Predictions of a model fitted to DFT.

## double-layer (BrO)₂SO₄
ML-r2SCAN+rVV10 results
remark: this method failed a lab check
work of separation: 0.21 J/m²

## double-layer WCu₂Se₄
ML-r2SCAN+rVV10 results
remark: this method failed a lab check
work of separation: 0.31 J/m²

## double-layer VS₂Cl₂
ML-r2SCAN+rVV10 results
remark: this method failed a lab check
work of separation: 0.22 J/m²

## double-layer CaB₂N₂H₁₀
ML-r2SCAN+rVV10 results
remark: this method failed a lab check
work of separation: 0.28 J/m²

## bilayer ThTe2Br2
ML-r2SCAN+rVV10 results
remark: this method failed a lab check
work of separation: 0.23 J/m²

## double-layer SnBr₄O₁₂
ML-r2SCAN+rVV10 results
remark: this method failed a lab check
work of separation: 0.46 J/m²

## bilayer CaPO3
ML-r2SCAN+rVV10 results
remark: this method failed a lab check
work of separation: 0.27 J/m²

## double-layer SnTe₂
ML-r2SCAN+rVV10 results
remark: this method failed a lab check
work of separation: 0.32 J/m²